| compound | space group | method | reflectance (550 nm) [%] |
|---|---|---|---|
| Mg3PdY2 | P-3m1 | ML-r2SCAN | 59.0 |
| Ti5W2Ir | I4/mmm | ML-r2SCAN | 56.0 |